Surrogate-model predictions

Hf2Te(001) (C2/m)/SrTiO3(100) (Pm-3m) interface / ML-r2SCAN+rVV10 (remark: this method failed a lab check: work of separation) / ideal work of separation 1.5 J/m^2
V3Si(111) (Pm-3n)/ZrB2(0001) (P6/mmm) interface / ML-r2SCAN+rVV10 / ideal work of separation 6.21 J/m^2
Zn2SnO4(001) (Imma) [spinel (100)]/Ba3P4(110) (Fdd2) interface / ML-r2SCAN+rVV10 / ideal work of separation 1.41 J/m^2
RuAl2(001) (Fddd)/LaCuOSe(101) (P4/nmm) interface / ML-r2SCAN+rVV10 / ideal work of separation 1.55 J/m^2
interface between Pb(111) and WSi2(101) (molybdenum disilicide type) / ML-r2SCAN+rVV10 (remark: this method has passed no lab check, and failed one on pairs that react) / ideal work of separation 1.45 J/m^2
P-31m Ta2N(10-10) on Fm-3m Al(100) / ML-r2SCAN+rVV10 / ideal work of separation 3.05 J/m^2
Nb4O5(201) (P42/nmc)/GaSe(0001) (P63/mmc) interface / ML-r2SCAN+rVV10 (remark: this method failed a lab check: work of separation) / ideal work of separation 0.46 J/m^2
YZn(110) (Pm-3m)/ScPt(110) (Pm-3m) interface / ML-r2SCAN+rVV10 / ideal work of separation 2.31 J/m^2
Bi2Te2S(0001) (R-3m)/RbTmO2(0001) (R-3m) interface / ML-r2SCAN+rVV10 / ideal work of separation 0.33 J/m^2
MgMoN2(0001) (P63/mmc)/HfS3(001) (P21/m) interface / ML-r2SCAN+rVV10 / ideal work of separation 1.71 J/m^2
Pnnm OsAs2(010) on P-3m1 Rb2PtC2(11-20) / ML-r2SCAN+rVV10 / ideal work of separation 0.88 J/m^2
Ag(100) (Fm-3m)/Ta5B6(010) (Cmmm) interface / ML-r2SCAN+rVV10 / ideal work of separation 2.84 J/m^2